Machine-learning estimates, not calculations

We ran estimated HSE06 on substitutional Mg on the Hf site and the Na_i defect side by side in polar orthorhombic HfO2 (remark: shallow levels aren't counted) and found that its position of the -1/-3 level above the VBM is 6.03 eV.
We ran ML-estimated HSE06 on O on the Al site next to a H interstitial in alpha-Al2O3 and found that its association energy for O_Al(0) + H_i(+1) → O_Al–H_i(+1) is 1.35 eV.
When Mg on Si's site next to S on C's site in 4H-SiC is calculated with estimated HSE06 (remark: shallow levels aren't counted), the thermodynamic +1/0 level above the valence band is 0.34 eV.